| formula | symmetry | system | theory | formation enthalpy [eV] |
|---|---|---|---|---|
| Ba4Mg2Sc2O9 | Pmmm | neutral vacancy on the O sublattice, O-rich conditions | ML-DFT (r2SCAN) | 5.90 |
| Ba2ZrSe2S2 | Pbam | neutral vacancy on the Zr sublattice, Zr-rich conditions | ML-DFT (r2SCAN) | 7.30 |
| SrFe(AsO4)2 | C2/m | neutral As vacancy, As-rich | ML-r2SCAN+U | 7.34 |
| Y3Zr4 | P63/m | neutral vacancy on the Y sublattice, Y-rich conditions | ML-DFT (r2SCAN) | 2.26 |
| Cu2MnTe2 | R-3m | neutral vacancy on the Te sublattice, Te-rich conditions | ML-DFT (r2SCAN) | 2.24 |
| Cu2BeO4 | Fd-3m | neutral vacancy on the Cu sublattice, Cu-rich conditions | ML-DFT (r2SCAN) | 5.22 |
| Sr2Au7In | P-4m2 | neutral vacancy on the In sublattice, In-rich conditions | ML-DFT (r2SCAN) | 1.08 |
| BaFe2As2 | I4/mmm | neutral vacancy on the As sublattice, As-rich conditions | ML-DFT (r2SCAN) | 3.53 |
| YScMgCo | P4mm | neutral vacancy on the Sc sublattice, Sc-rich conditions | ML-DFT (r2SCAN) | 2.29 |
| ordered Mg0.25Zn0.75O | Pmn21 | neutral vacancy on the Zn sublattice, Zn-rich conditions | ML-DFT (r2SCAN) | 6.53 |
| ordered Cd0.8Zn0.2S | R3m | neutral vacancy on the Zn sublattice, Zn-rich conditions | ML-r2SCAN+rVV10 | 4.26 |
| CaNbSnSO2 | C2/c | neutral vacancy on the O sublattice, O-rich conditions | ML-DFT (r2SCAN) | 5.46 |
| ZrMn2Ge2 | I4/mmm | neutral vacancy on the Mn sublattice, Mn-rich conditions | ML-DFT (r2SCAN) | 0.91 |
| CuSe | Fm-3m | neutral Se vacancy, Se-rich | ML-DFT (r2SCAN) | 1.10 |
| ScZn11 | I41/amd | neutral vacancy on the Sc sublattice, Sc-rich conditions | ML-DFT (r2SCAN) | 2.81 |
| TiGe53 | F-43m | neutral Ti vacancy, Ti-rich | ML-DFT (r2SCAN) | 2.81 |